Surrogate-model predictions

[estimated HSE06] monoclinic HfO2, first-neighbour pair formed by Cd substituting for Hf and the Ta-on-Hf substitution: binding energy (positive if they attract) (Cd_Hf(-2) + Ta_Hf(-1) → Cd_Hf–Ta_Hf(-3)) = -0.25 eV